Surrogate-model predictions

diamond cubic Si, nearest-neighbor pair of a nickel interstitial and a platinum atom occupying a silicon site | estimated HSE06 (remark: shallow levels aren't counted) | 0/-1 level, VBM-referenced: 0.82 eV
zinc-blende CdTe (F-43m), F on the Te sublattice and the Be interstitial side by side | ML-estimated HSE06 (remark: shallow levels aren't counted) | ε(+3/+1) above the valence band maximum: 0.63 eV
wurtzite ZnO, 1NN complex of the Hf-on-Zn substitution with La at a site normally held by Zn | ML-estimated HSE06 | binding energy (positive if they attract) (Hf_Zn(+2) + La_Zn(+1) + e⁻ → Hf_Zn–La_Zn(+2)): -0.55 eV
β-Si3N4, one As atom in place of a host N atom and Zr on the Si sublattice on neighbouring sites | ML-estimated HSE06 | reaction energy gain for As_N(0) + Zr_Si(-2) → As_N–Zr_Si(-2): 0.75 eV
orthorhombic Si2N2O, substitutional Zn on the Si site as a nearest neighbour of a single As atom replacing Si | surrogate HSE06 | binding energy for As_Si(+1) + Zn_Si(-2) → As_Si–Zn_Si(-1): 1.75 eV
quartz (SiO2) (P3221), As on O's site next to B on Si's site | ML-estimated HSE06 (remark: shallow levels aren't counted) | ε(+3/+2) above the valence band maximum: 0.7 eV
α-Al2O3, Sr_Al-Zr_Al complex | surrogate HSE06 | binding energy evaluated at the conduction band's bottom: -0.02 eV
hafnon, HfSiO4, nearest-neighbor pair of substitutional tellurium on the oxygen sublattice and substitutional boron on the hafnium sublattice | ML-HSE06 | association energy for B_Hf(-1) + Te_O(0) → B_Hf–Te_O(-1): 2.2 eV
zinc-blende GaP, nearest-neighbor pair of a Ga interstitial and substitutional Na on the Ga sublattice | ML-HSE06 (remark: shallow levels aren't counted) | energy of the +1/-1 transition above the valence band top: 1.66 eV
alpha-quartz GeO2, Sc on Ge's site next to W on Ge's site | ML-HSE06 | pair binding energy (Sc_Ge(-1) + W_Ge(+2) → Sc_Ge–W_Ge(+1)): 1.89 eV
monoclinic ZrO2 (P21/c), missing Zr atom beside a missing Zr atom | ML-predicted HSE06 | binding energy of the complex formed via v_Zr(0) + v_Zr(0) → v_Zr–v_Zr(0): 1.06 eV
SiC (P63mc), Ca on C moving with a neighbouring V_C in the 0 charge state, 4H | ML-predicted HSE06 | rate-limiting migration barrier: 5.2 eV
monoclinic HfO2, tungsten substituting for hafnium paired with a C_i interstitial | ML-estimated HSE06 (remark: shallow levels aren't counted) | transition level above valence band (+5/+4): 2.16 eV
wurtzite AlN, nearest-neighbour pair of the Zn_Al substitutional defect and the Zn_Al substitutional defect | ML-HSE06 (remark: shallow levels aren't counted) | thermodynamic 0/-1 level above the valence band: 0.81 eV
Y2O3 (Ia-3), Co_i in charge state 0, bixbyite | estimated r2SCAN | migration energy: 0.87 eV
hexagonal La2O3 (P-3m1), nearest-neighbour configuration of one Si atom in place of a host La atom and an extra H atom between lattice sites | estimated HSE06 | energy lowering upon pairing, Si_La(+1) + H_i(-1) → Si_La–H_i(0): 1.08 eV
Cu2O (Pn-3m), Sr substituting for Cu in the first coordination shell of a single Sr atom replacing Cu | ML-predicted HSE06 | binding energy (positive if they attract) (Fermi level at the valence band's top): -0.14 eV
bixbyite In2O3, P_O-Ti_In pair | ML-estimated HSE06 (remark: shallow levels aren't counted) | distance of the +2/0 level below the conduction band: 0.72 eV
diamond, Mg-on-C substitution and one K atom in an interstitial position on neighbouring sites | ML-predicted HSE06 (remark: shallow levels aren't counted) | +1/0 level relative to the VBM: 1.76 eV
monoclinic Ga2O3, I_O substitution next to an extra, interstitial Co atom | ML-estimated HSE06 | binding energy (positive if they attract) (I_O(+1) + Co_i(+1) → I_O–Co_i(+2)): -0.45 eV
zinc-blende GaAs, Li_i-Na_i complex | ML-predicted HSE06 (remark: shallow levels aren't counted) | transition level above valence band (+2/0): 1.24 eV
rhombohedral YOF, Si on interstitial sites carrying total charge +4 | ML-r2SCAN | migration barrier: 2.15 eV
tetragonal SrTiO3, nearest-neighbor pair of C at an O site and As replacing a Sr atom | ML-predicted HSE06 (remark: shallow levels aren't counted) | E(+1/-1) − E_VBM: 2.9 eV
hexagonal GaN, Zn substituting for Ga directly beside Cd substituting for Ga | estimated HSE06 | binding energy (positive if they attract) (Fermi level at mid-gap): -0.49 eV